Estimates for ideal, clean interfaces

At the surrogate r2SCAN+rVV10 level, B2 HoMg(100)/orthorhombic Ca2Ga2O5(110) (remark: this method failed a lab check: work of separation) shows a work of separation of 2.38 J/m².